Surrogate-model predictions

| formula | method | remark | work of separation [J m-2] |
|---|---|---|---|
| TaB (111) (Cmcm) covered by Zn (0001) (P63/mmc) | ML-predicted r²SCAN+rVV10 | - | 2.7 |
| GaGeTe (0001) (R-3m) covered by Ta2N (0001) (P-31m) | ML-predicted r²SCAN+rVV10 | this method failed a lab check: work of separation | 1.4 |